Surrogate-model predictions

tetragonal CoPt (101) covered by MgCu2-type YPt2 (110); ML-estimated r2SCAN+rVV10; work of interfacial separation: 3.2 J m-2